Output of a DFT surrogate for materials that may not exist (not simulated directly):

At the ML-r2SCAN+rVV10 with HSE06 band edges level, cubic CdS (110) on CuAlSe₂ (110) shows a ΔE_v (CdS relative to CuAlSe₂) of -1.03 eV.

At the ML-r2SCAN+rVV10 with HSE06 band edges level, WS₂ (0001) on Ba₃As₂O₈ (0001) shows a ΔE_v (WS₂ relative to Ba₃As₂O₈) of 0.55 eV.

According to ML-r2SCAN+rVV10 with HSE06 band edges, NaLuS₂ (0001) on CuInSe₂ (101) has a ΔE_v (NaLuS₂ relative to CuInSe₂) of 0.63 eV.

According to ML-r2SCAN+rVV10 with HSE06 band edges, SbI₃ (0001) on InGaAs₂ (100) [zincblende (110)] has a ΔE_v (SbI₃ relative to InGaAs₂) of -1.47 eV.

According to ML-r2SCAN+rVV10 with HSE06 band edges, SrGeTeO₆ (112̄2) on BaTe₂ (112) has a ΔE_v (SrGeTeO₆ relative to BaTe₂) of -3.83 eV.

According to ML-r2SCAN+rVV10 with HSE06 band edges, I-42m Cu2HgGeS4(001) on R-3 MgPdF6(11-20), fit 3 has a ΔE_v (Cu₂HgGeS₄ relative to MgPdF₆) of 3.08 eV.

According to ML-r2SCAN+rVV10 with HSE06 band edges, AlGaAs₂ (112) [zincblende (110)] on CuGaSe₂ (103) has a ΔE_v (AlGaAs₂ relative to CuGaSe₂) of 0.03 eV.

At the ML-r2SCAN+rVV10 with HSE06 band edges level, Zn₂PN₃ (100) on SnWO₄ (010) shows a ΔE_v (Zn₂PN₃ relative to SnWO₄) of -0.18 eV.

At the ML-r2SCAN+rVV10 with HSE06 band edges level, R-3m CdCN2(01-12) on R-3m B6O(01-12) shows a ΔE_v (CdCN₂ relative to B₆O) of -0.95 eV.

According to ML-r2SCAN+rVV10 with HSE06 band edges, Fm-3m Mg2Si(110) on R-3m SrCN2(01-12) has a ΔE_v (Mg₂Si relative to SrCN₂) of 2.96 eV.

According to ML-r2SCAN+rVV10 with HSE06 band edges, FeSe₂ (101) on FeF₂ (001) has a ΔE_v (FeSe₂ relative to FeF₂) of 0.71 eV.

At the ML-r2SCAN+rVV10 with HSE06 band edges level, K₂SnCl₆ (110) on RbSmSe₂ (101̄4) (remark: 4f levels left out) shows a ΔE_v (K₂SnCl₆ relative to RbSmSe₂) of -3.27 eV.